However they are worded, all statements below give machine-learned estimates of the named method's results, not calculations or measurements. Some random noise has been added.

For reference, the ML-predicted r2SCAN work of separation (relaxed, with the impurity staying on whichever surface gives the lower energy) for Os(0001) bonded to Ga2O3(100) (β-gallia structure) with B at 12.3 atoms per nm² in between (remark: not checked against measurements) is 1.46 J m-2.
For a system consisting of a single Pd interstitial at an interface site in the TaSi2/Ge(110) stack (remark: an idealized interface), the ML-predicted r2SCAN dopant segregation energy (best interface site relative to the semiconductor interior, negative if the interface is preferred) is -1.9 eV.
For the sodium-nickel pair (Na_i–Ni_Ti) in antiferrodistortive SrTiO3, we find the ML-predicted HSE06 pair binding energy (neutral defects, positive = bound) to be 3.0 eV.
For a single Sc interstitial where Sc5Si3 meets Ge(001) (remark: an idealized interface), the segregation energy (negative when the best interface site is more stable than a site inside the semiconductor) at the ML-predicted r2SCAN level of theory is -2.39 eV.
Next is an overlayer of Fe(110) on Pt-terminated PtCoO2(0001) (delafossite structure) with 4.4e14 S atoms per square centimetre at the buried interface (remark: this method has passed no lab check, and failed one on pairs that react), where ML-predicted r²SCAN+rVV10 puts the interfacial work of separation (both surfaces relaxed, impurity retained by the one that binds it more strongly) at 3.53 J m-2.
ML-predicted r²SCAN+rVV10 | the Na(110)/SrF2(111) (fluorite structure) interface after the addition of a sheet density of 7.0e14 Mn atoms per cm² (remark: this method failed a lab check: a work of adhesion's change between two substrates) | work of separation | 0.3 J m-2
For interstitial vanadium paired with interstitial Ru in α-Ge, ML-predicted HSE06 gives the binding energy Eb (> 0 is attractive) for neutral defects as 2.0 eV.
The binding energy of the complex (neutral pair from neutral constituents, positive if bound) that ML-predicted HSE06 assigns to N on O's site next to interstitial H in wurtzite BeO (P63mc) is about 6.3 eV.
Using ML-predicted r²SCAN+rVV10, we find that the work of separation (relaxed separated slabs minus the joined interface, per unit area, with the impurity on its preferred side) for the Cu(001)/TaB(111) (CrB structure) interface after the addition of F impurities at 4.9e14 cm⁻² (remark: this method has passed no lab check, and failed one on pairs that react) is 1.6 J m-2.
